Estimates, from a fitted model

For each compound: ML-estimated relative permittivity; ML-estimated volume per atom [Å³]; ML-estimated energy of formation [eV per atom]; ML-estimated bulk modulus [gigapascals]
Tb₂BRhS₆: 15, 18.61, -1.46, 90
Na₆ZnS₄: 8, 21.9, -1.26, 33
Eu1.86Li2Sb0.01Nb2.99O10: 33, 12.33, -3.02, 130
Ca₃As₂O₈: 15, 12.64, -2.61, 90
NiSr3Zr4O12 (Im-3): 25, 13.04, -3.40, 160
K₉Li₃Nd₃Bi₇O₂₁: 19, 17.74, -1.94, 43
Ca2CuSi2O7: 9, 12.87, -2.94, 100
PbGeSeO₆: 23, 12.93, -1.29, 110